Estimated by a model fitted to DFT

Formula & Theory & Remark & Work per unit area to separate the interface into two free surfaces [J m⁻²] \\
\hline
hexagonal YGa2(11-20) deposited on α-Al(111) & ML-r²SCAN+rVV10 & - & 1.99 \\
cubic LaZn(111) deposited on hexagonal Ru(0001) & ML-r²SCAN+rVV10 & - & 3.33 \\
tetragonal Mo3B2(201) deposited on orthorhombic RuP2(101) & ML-r²SCAN+rVV10 & this method failed a lab check: work of separation & 3.58 \\
hexagonal MoC(10-10) deposited on tetragonal MnO2(100) & ML-r²SCAN+rVV10 & this method failed a lab check: work of separation & 1.96 \\
orthorhombic BaPd(010) deposited on α-V3S(110) & ML-r²SCAN+rVV10 & - & 1.13 \\
β′-TaRu(110) deposited on hexagonal V2AlC(0001) & ML-r²SCAN+rVV10 & - & 5.28 \\
tetragonal NbP(103) deposited on cubic AlP(110) & ML-r²SCAN+rVV10 & this method failed a lab check: work of separation & 1.14 \\
hexagonal MgB2(0001) deposited on cubic ZrO2(111) & ML-r²SCAN+rVV10 & this method failed a lab check: work of separation & 1.24 \\
hexagonal VB2(10-12) deposited on hexagonal YGa2(0001) & ML-r²SCAN+rVV10 & - & 3.18 \\
tetragonal YSi2(001) deposited on defect chalcopyrite ZnAl2Se4(100) & ML-r²SCAN+rVV10 & this method failed a lab check: work of separation & 0.55 \\
cubic HfRu(110) deposited on orthorhombic W2C(111) & ML-r²SCAN+rVV10 & - & 4.39 \\
orthorhombic Pt2Ge3(001) deposited on trirutile MgSb2O6(001) & ML-r²SCAN+rVV10 & this method failed a lab check: work of separation & 2.34 \\
fluorite-type DyH2(110) deposited on M-LiTa3O8(110) & ML-r²SCAN+rVV10 & this method failed a lab check: work of separation & 1.71 \\
cubic LiI(100) deposited on orthorhombic SrCaGe(001) & ML-r²SCAN+rVV10 & - & 0.62 \\
orthorhombic CaAg(111) deposited on hexagonal NbSe2(0001) & ML-r²SCAN+rVV10 & - & 1.84 \\
L12 CuAu3(111) deposited on hexagonal Ru(10-11) & ML-r²SCAN+rVV10 & - & 3.56 \\